Estimates, from a fitted model

# ML-estimated melting point [kelvins]; ML-estimated thermal conductivity [W/(m K)]; ML-estimated volume per atom [Å³/atom]
MgPt | 2000 175 15.41
Rb2Zn3O4 | 1400 2.81 15.49
NaNbH6 | 670 6.4 9.38
ErCd | 1500 22.1 24.9
Mg2Sb11 | 720 10.4 29.6
TlSb(AsSe3)2 | 720 0.54 26.6
tetragonal NaBe2AlS4 (space group I-42m) | 1500 6.8 17.60
PrSn | 1800 13.2 29.7
LuWC2 | 2900 15.8 12.09
Mg3ZnSi3S10 | 1200 1.63 20.2
RhBr3 | 730 1.96 25.5
Ce2Ni | 800 2.72 25.1
Rb3FeBr6 | 750 0.83 34.7
Sb2Pd3S2 | 990 10.0 19.46
BaGa2SnS6 | 1300 0.91 24.4
Nb3Pt4Ge4 | 1500 4.78 15.87
Eu5Ru2Si4 | 1400 2.03 24.2
WCl4 | 610 3.70 24.2
F | 78 2.33 15.15
BaTiB2N4 | 1700 6.2 12.34
GeCl2 | 420 1.57 26.0
Na3BAs2 | 850 2.24 24.8
K5GdAgI9 | 790 0.428 41.5
Ho2TeRh3O | 1700 10.9 17.72
Gd3ScI3Br9 | 940 0.64 34.8
K3Bi2Br9 | 780 0.331 35.9
SiIrAl | 1700 12.5 14.46
BaAl | 1100 6.6 34.4
CsSn2I5 | 640 0.368 41.6
Co3Pt5 | 1800 56 13.68
Yb2H2Cl6O25 | 500 2.08 13.32
Ru7Al3 | 2000 15.3 13.72